Estimates for ideal, clean interfaces

Nb₃Te (100) [Pm3̄n]/HgIn (011̄2) [R3̄m] stack by ML-r2SCAN+rVV10 → work of separation 2.35 J/m²
titanium monosilicide (210) [Pnma]/TcP₃ (100) [Pnma] stack by ML-r2SCAN+rVV10 (remark: this method failed a lab check: work of separation) → work of separation 2.59 J/m²
P6/mmm HfB2(0001) on Fm-3m Al(111) by ML-r2SCAN+rVV10 → work of separation 3.59 J/m²
Pt₂Si₃ (101̄0) [P6₃/mmc]/potassium niobate (100) [Amm2] stack by ML-r2SCAN+rVV10 (remark: this method failed a lab check: work of separation) → work of separation 0.69 J/m²
Pm-3m YZn(100) on I41/amd Zr9S2(001) by ML-r2SCAN+rVV10 → work of separation 3.17 J/m²
gold (100) [Fm3̄m]/iron diphosphide (001) [Pnnm] stack by ML-r2SCAN+rVV10 (remark: this method failed a lab check: work of separation) → work of separation 2.28 J/m²
dicobalt boride (101) [I4/mcm]/molybdenum disilicide (001) [I4/mmm] stack by ML-r2SCAN+rVV10 → work of separation 4.36 J/m²
samarium (0001) [P6₃/mmc]/molybdenum phosphide (101̄0) [P6̄m2] stack by ML-r2SCAN+rVV10 → work of separation 3.51 J/m²
NbGa₃ (001) [I4/mmm]/barium tungstate (112) [I4₁/a] stack by ML-r2SCAN+rVV10 (remark: this method failed a lab check: work of separation) → work of separation 0.86 J/m²
P63/mmc Co(10-10) on P63/mmc BN(0001) by ML-r2SCAN+rVV10 (remark: this method failed a lab check: work of separation) → work of separation 0.51 J/m²
LaNi₂ (100) [Fd3̄m]/lanthanum monosulfide (100) [Fm3̄m] stack by ML-r2SCAN+rVV10 → work of separation 1.5 J/m²
P6/mmm YGa2(0001) on P4/nmm TaMoN(001) by ML-r2SCAN+rVV10 → work of separation 1.96 J/m²
P4/mmm NbIr(101) on Fm-3m Co2FeAl(110) by ML-r2SCAN+rVV10 → work of separation 4.66 J/m²
trititanium aluminide (0001) [P6₃/mmc]/tantalum nitride (101̄0) [P6̄m2] stack by ML-r2SCAN+rVV10 → work of separation 3.81 J/m²
PtCoO₂ (0001) [R3̄m]/cobalt aluminide (110) [Pm3̄m] stack by ML-r2SCAN+rVV10 → work of separation 5.78 J/m²
copper gallium sulfide (101) [I4̄2d]/lanthanum aluminate (101̄4) [R3̄c] stack by ML-r2SCAN+rVV10 → work of separation 1.02 J/m²
ZrIr₃ (111) [Pm3̄m]/niobium (110) [Im3̄m] stack by ML-r2SCAN+rVV10 → work of separation 5.14 J/m²
barium chloride (001) [Pnma]/NaInSe₂ (011̄2) [R3̄m] stack by ML-r2SCAN+rVV10 → work of separation 0.37 J/m²
LaPd₃ (100) [Pm3̄m]/thorium tetrachloride (001) [I4₁/amd] stack by ML-r2SCAN+rVV10 (remark: this method failed a lab check: work of separation) → work of separation 0.93 J/m²
Co₂AlSi₂ (0001) [P3̄m1]/yttrium disilicide (112̄0) [P6/mmm] stack by ML-r2SCAN+rVV10 → work of separation 2.4 J/m²
Pa-3 MgSe2(110) on P42/mnm MgH2(110) by ML-r2SCAN+rVV10 → work of separation 0.98 J/m²
nickel (100) [Fm3̄m]/ZrPtGe (100) [Pnma] stack by ML-r2SCAN+rVV10 → work of separation 4.06 J/m²
indium monosulfide (100) [Pnnm]/cesium fluoride (100) [Fm3̄m] stack by ML-r2SCAN+rVV10 → work of separation 0.15 J/m²
zinc (0001) [P6₃/mmc]/NbGa₃ (101) [I4/mmm] stack by ML-r2SCAN+rVV10 → work of separation 2.08 J/m²